Estimates for ideal, clean interfaces

β′-NbRu(101) on a trirutile ZnSb₂O₆(100) substrate by surrogate r2SCAN+rVV10 (remark: this method failed a lab check: work of separation) → work of separation 4.5 J/m²
Fd-3m NdPt2(110) on I-42d CuInS2(110) by surrogate r2SCAN+rVV10 (remark: this method failed a lab check: work of separation) → work of separation 2 J/m²
I4/mmm In(101) on Fdd2 Ba3P4(110) by surrogate r2SCAN+rVV10 (remark: this method failed a lab check: work of separation) → work of separation 0.8 J/m²
cubic CoAl(100) on a tetragonal ZrS(001) substrate by surrogate r2SCAN+rVV10 → work of separation 3.1 J/m²
Sc(0001)/baddeleyite-structured ZrO₂(1̄11) by surrogate r2SCAN+rVV10 (remark: this method failed a lab check: a work of adhesion's change between two substrates) → work of separation 2.3 J/m²
tetragonal SnF₄(001) on a cubic SrS(100) substrate by surrogate r2SCAN+rVV10 → work of separation 0.5 J/m²
trigonal BaZnO₂(011̄2) on a cubic SrF₂(110) substrate by surrogate r2SCAN+rVV10 → work of separation 1 J/m²
cementite-type Cr₃C(001) on a C40 NbGe₂(101̄0) substrate by surrogate r2SCAN+rVV10 → work of separation 5 J/m²
cubic VN(100) on a cubic Li₂S(110) substrate by surrogate r2SCAN+rVV10 (remark: this method failed a lab check: work of separation) → work of separation 0.8 J/m²
Pu2C3-type Y₂C₃(100) on a tetragonal V₃B₂(100) substrate by surrogate r2SCAN+rVV10 → work of separation 3.7 J/m²
Cmcm NbB(001) on Pm-3m Ni3Si(111) by surrogate r2SCAN+rVV10 → work of separation 4.4 J/m²
Pnma PdSi(011) on Pmn21 Ag3PSe4(110) by surrogate r2SCAN+rVV10 (remark: this method failed a lab check: work of separation) → work of separation 1.1 J/m²
Pnnm Pd2B(010) on Imma BaAg2(011) by surrogate r2SCAN+rVV10 → work of separation 2 J/m²
antifluorite Ir₂P(100) on a tetragonal PtS(101) substrate by surrogate r2SCAN+rVV10 (remark: this method failed a lab check: work of separation) → work of separation 2.5 J/m²
La(001) on PtSi(210) (MnP structure) by surrogate r2SCAN+rVV10 (remark: this method has passed no lab check, and failed one on pairs that react) → work of separation 3.2 J/m²
P3121 IrGe4(10-10) on Im-3m W(110) by surrogate r2SCAN+rVV10 → work of separation 3.7 J/m²
tetragonal PaAs₂(001) on a TaN(112̄0) (P6̄2m) substrate by surrogate r2SCAN+rVV10 → work of separation 1.2 J/m²
B2 ErMg(110) on an orthorhombic YGe₃(010) substrate by surrogate r2SCAN+rVV10 → work of separation 2.8 J/m²
P63/mmc AgCoO2(0001) on R-3c Cr2O3(0001) by surrogate r2SCAN+rVV10 → work of separation 1.8 J/m²
cubic Cu₃Au(100) on a cubic SrTiO₃(100) substrate by surrogate r2SCAN+rVV10 (remark: this method failed a lab check: work of separation) → work of separation 2 J/m²
Hf(0001)/BaWO₄(001) by surrogate r2SCAN+rVV10 (remark: this method failed a lab check: a work of adhesion's change between two substrates) → work of separation 2 J/m²
Fm-3m Co2MnSi(111) on Pnma PdGe(111) by surrogate r2SCAN+rVV10 → work of separation 3.7 J/m²
C2/m CuAl(11-2) on I4/mcm Zr2Ni(101) by surrogate r2SCAN+rVV10 → work of separation 3.5 J/m²
bcc Na(111) on a cubic V₃Sn(111) substrate by surrogate r2SCAN+rVV10 → work of separation 1.1 J/m²
trigonal Ta₂C(011̄1) on a TiO₂(100) (P4₂/mnm) substrate by surrogate r2SCAN+rVV10 (remark: this method failed a lab check: work of separation) → work of separation 1.9 J/m²
fcc Pd(111) on a trigonal La₂O₃(0001) substrate by surrogate r2SCAN+rVV10 (remark: this method failed a lab check: work of separation) → work of separation 1.3 J/m²
Im-3m Mo(100) on I4/m Ti5Te4(110) by surrogate r2SCAN+rVV10 → work of separation 2.4 J/m²
cubic Nb₃Al₂C(100) on a cubic Mo₃Si(110) substrate by surrogate r2SCAN+rVV10 → work of separation 4.6 J/m²
B₂₇-TiB(001) on a cubic ZrO₂(111) substrate by surrogate r2SCAN+rVV10 (remark: this method failed a lab check: work of separation) → work of separation 2.2 J/m²
Pa-3 PtP2(100) on Cmcm DyCl3(001) by surrogate r2SCAN+rVV10 → work of separation 0.4 J/m²
monoclinic BiVO₄(010) on a cubic Cs₂PtCl₆(100) substrate by surrogate r2SCAN+rVV10 → work of separation 0.2 J/m²
tetragonal HfH₂(112) on a bcc Li(111) substrate by surrogate r2SCAN+rVV10 → work of separation 1.6 J/m²